Properties predicted by machine learning:

With ML-DFT (r2SCAN), we obtain for CaHf4(AsO4)6 (space group R-3) (remark: without LO-TO splitting) a maximum zone-center phonon frequency (no LO-TO splitting) of 1026 1/cm.

Calculations on RaMg3BeGa4O11 (space group P212121) with ML-r2SCAN+rVV10 (remark: without LO-TO splitting) yield a maximum zone-center phonon frequency (no LO-TO splitting) of 853 1/cm.

With ML-r2SCAN+U, we obtain for Ca4CdCo7F24 (space group P-1) (remark: without LO-TO splitting) a maximum zone-center phonon frequency (no LO-TO splitting) of 488 1/cm.

Calculations on HoFeO3 (space group P-3m1) with ML-DFT (r2SCAN) (remark: without LO-TO splitting) yield a maximum zone-center phonon frequency (no LO-TO splitting) of 662 1/cm.

With ML-DFT (r2SCAN), we obtain for Ba3AlHO4 (space group Pnma) (remark: without LO-TO splitting) a maximum zone-center phonon frequency (no LO-TO splitting) of 901 1/cm.

With ML-DFT (r2SCAN), we obtain for K4Li2MgZn7F22 (space group Cm) (remark: without LO-TO splitting) a maximum zone-center phonon frequency (no LO-TO splitting) of 558 1/cm.

With ML-r2SCAN+U+rVV10, we obtain for Mg3Ni3Fe2O9 (space group P-1) (remark: without LO-TO splitting) a maximum zone-center phonon frequency (no LO-TO splitting) of 624 1/cm.

With ML-DFT (r2SCAN), we obtain for Au8Sn (space group Immm) (remark: without LO-TO splitting) a maximum zone-center phonon frequency (no LO-TO splitting) of 150 1/cm.